Estimates for ideal, clean interfaces

1. Fe2B(001) on top of Nb5B6(010): surrogate r2SCAN+rVV10 ideal work of separation 4.57 J m-2